These calculated values have been blurred a little, so none is exact.

Approximate r2SCAN predicts the E_bind ((C_O-C_O)^× formed from C_O′′ + C_O^••, positive = bound) for C on O's site next to C on O's site in monoclinic ZrO2 (P21/c) (remark: a level of C_O–C_O may be missing) to be about 4.40 eV.
Next is the (S_Ge–Si_Ge) defect complex in diamond-cubic germanium, where approximate HSE06 puts the E_bind (E_F at the VBM, positive = bound) at about -0.1 eV.
Density functional theory with approximate HSE06 puts the E_bind (Fermi level at the host's own trapped hole's level, positive = bound) for the (Ge_Ga–Sn_Ga) defect complex in β-gallia (C2/m) at -0.79 eV.
Approximate HSE06 E_bind ((C_N-C_N)^•• formed from C_N^• + C_N^•, positive = bound) for C on N's site next to C on N's site in wurtzite GaN (P63mc): 2.23 eV.
For F on O's site next to Li on Mg's site in MgO (Fm-3m), approximate HSE06 gives the E_bind ((F_O-Li_Mg)^× formed from F_O^• + Li_Mg′, positive = bound) as 0.60 eV.
With the approximate HSE06 functional, the E_bind (E_F at the CBM, positive = bound) for the (Al_La–F_O) defect complex in hexagonal lanthanum(III) oxide (remark: a level of Al_La–F_O(-1) may be missing) works out to about 0.0 eV.
